Estimates, from a fitted model

Each compound, then its ML-estimated bandgap [electron-volts]
Mg0.1Ge0.9Se: 1.3
Ba2CdB6Te: 1.6
SmZn30Sn9P9: 0.69
Sm0.75Lu0.25FeO3: 2.0
Pb0.79Sr0.21Se: 0.70
Zn0.96Sn0.04F2 (Fm-3m): 7.8
Sn3IO5F (P21/c, monoclinic): 2.7
GdTeCl: 1.7
Al1.95Fe0.05O3: 5.1
Sn0.1Ge0.9Se: 1.1
In0.3Al0.7As0.7P0.3: 2.2
K3SmAs2S7.78Se0.22: 2.2
LiErZnSe3: 2.4
Cd1.05Mg0.4In1.1Sn0.45O4: 3.0
AgTi2(AsS4)3: 1.4
LiAlGaF6: 8.5
Sc3Rb3Al3P6S20: 2.6
Ga1.9Cu0.1Se2.95: 2.0
RbGaTe2: 1.7
Li6PSe5Br: 2.8
CsCu4Sb3Se7: 1.1
FeGa1.94Al1.06 (P42/mnm): 0.34
K12MnZn3GeP8: 1.2
CoS0.75Se0.25O4: 3.9
Na0.04K2.96As: 0.9
Tl2AsS2: 1.7
La0.16Y1.84O3: 5.7
MgCu2O2 (I41/amd): 2.9
RbYbP2O7: 3.8
La4Br2O5: 5.3
Ni0.97Cu0.03Ga2O4: 3.7
BaTl2CdSi3Se9: 2.2